A fitted model's guesses for real and hypothetical materials:

Calculations on a parkerite-type Ni3Bi2S2(001) slab with ML-RPBE yield a work function φ of 4.28 eV.
With ML-r2SCAN, we obtain for Bi2 O4 Zn1 (I4cm) (remark: without LO-TO splitting) an ω_max(Γ) of 632 cm^-1.
With ML-r2SCAN, we obtain for an As12 Pt15 Si8(0001) slab (P3212) an adsorption energy of COOH calculated with the r²SCAN functional of -0.93 eV.
With ML-HSE06, we obtain for Y2CuBiTe4 (Cmcm) a predicted band gap of 0.59 eV.
With ML-r2SCAN, we obtain for K2 O6 U1 Zr1 (Fm-3m) an effective mass of a hole (m*h) of 1.89 m_0.
Calculations on an ordered Mg0.25Zn0.75Se(110) slab (I-42m) with ML-r2SCAN yield a surface energy per unit area of 0.45 J/m².
With ML-r2SCAN, we obtain for Y5Mn3Si5B12F3 (I4/mmm) a ΔEf of -1.05 eV atom⁻¹.
With ML-r2SCAN, we obtain for Si0.37La0.33Y0.3O1.685 glass (remark: a learned potential made the glass) a ΔEf of -3.47 eV atom⁻¹.
Calculations on O on N's site in Ge3PtN4O2 (P1) with an ML model of the study of a defect (r²SCAN, against HSE06's band edges) (remark: further charges may be stable) yield a ΔEf of the defect at midgap under optimal growth conditions for its formation of 0.94 eV.
Calculations on Li1 Na2 S4 Sb1 (I-42m) with ML-r²SCAN+rVV10 yield an effective mass of a hole (m*h) of 1.53 m_0.
With ML-r²SCAN+U, we obtain for Mn2CrNbO6 (P31c) a ΔEf of -2.44 eV atom⁻¹.
Calculations on a Li2 Mg3 P4 Sn1(112) slab (P-42m) with ML-r²SCAN+rVV10 yield an ionization energy of 4.75 eV.
With ML-HSE06, we obtain for a Mg2 O4 Ti1(111) slab (Fd-3m) (from the bulk band edges) an ionization energy of 5.70 eV.
Calculations on a Ba1 Na1 O6 Sn1 Ta1(01-12) slab (R3) with ML-r2SCAN yield a surface energy per unit area of 1.24 J/m².
With ML-HSE06, we obtain for Ca1 Ge2 Pt1 Ru1 (I-4m2) a predicted band gap of 0.00 eV.
With ML-HSE06+SOC, we obtain for the interface of In0.5Ga0.5As0.9375P0.0625 with Al0.5In0.5As on a (001) InAs substrate (remark: this method failed a lab check) a VBM of In0.5Ga0.5As0.9375P0.0625 relative to In0.5Al0.5As of 0.26 eV.